Estimates, from a fitted model

Each compound, then its ML-estimated linear expansion coefficient [10⁻⁶/K]
NaAlC2O6 17.5
EuN2O2Pd2 9.1
MoSb2 10.9
Be13Zr 8.7
MgCoSeO4 13.1
Cu0.9Fe0.1O 8.2
Ti0.02Hf0.98O2 6.1
FeB2O4 5.5
AgAl(GeO3)2 5.8
Sr2V2Ni3B4O16 9.3
Ta4Mo2B 6.7
hexagonal Gd2InC (P6_3/mmc, #194) 10.5
Ir1.8Pd0.2 6.9
Al2Zn3Si6O18 1.4
TlGa2S4 12.1
Sc0.75Al0.25N 8.7
Ba2YbP5O16 10.8
Ti2F0.235H0.705 11.3
Eu3Co3B2H2O13 8.1
CaMg 21.0
Ba0.4Ca2.6In4O9 11.4
TiZnF6 18.6
Ti0.49V0.51PbO3 8.3
TbSn2S3 14.4